Ta3Ti–HfO2 interface
functional: ML-r²SCAN
remark: a learned potential made the glass
unrelaxed work of separation: 3.65 J/m²

AuSnGeTe3 (P21/m)
functional: ML-HSE
predicted band gap: 0.00 eV

TaZnCdPO7 (Pc), (010)-oriented surface, from the bulk band edges
functional: ML-r²SCAN
ionization energy: 7.50 eV

Zr5ON4 (Immm)
functional: ML-r²SCAN
bulk modulus: 251 GPa